YFe2Al9 (space group I41/amd) by ML-r²SCAN → plasma frequency ω_p 1.93 eV
BaSb2O6 (space group P42/mnm), interstitial O, in the growth that favours it most by ML-r2SCAN with HSE06 band edges (remark: further charges may be stable) → defect formation enthalpy with the Fermi energy at midgap 2.62 eV
non-crystalline Si0.73La0.14Bi0.13OxNy (N/(N+O) = 0.5) by ML-r2SCAN+rVV10 (remark: a learned potential made the glass) → Young's modulus of elasticity 118 GPa
Ni7Rh2O10 (space group P222), Rh and O on each other's sites, charge: 0 by ML-r2SCAN+U → site-exchange energy for two neighboring atoms 6.27 eV